| crystal | space group | method | remark | result |
|---|---|---|---|---|
| (051) ordered ZnBeTe₁.₉₃₇₅S₀.₀₆₂₅ surface | Imm2, orthorhombic | ML-r2SCAN | - | E_surf 0.38 J m⁻² |
| Ce₇Ge₃O₂₀ | Cmmm, orthorhombic | ML-r2SCAN | without LO-TO splitting | maximum zone-center phonon frequency (no LO-TO splitting) 736 1/cm |